Machine-learning estimates, not calculations

ML-estimated HSE06 predicts that the O_C–Ni_Si pair in 4H-SiC (P6_3mc, #186) has a binding energy (positive if they attract) (Ni_Si(-1) + O_C(+1) → Ni_Si–O_C(0)) of 3.21 eV.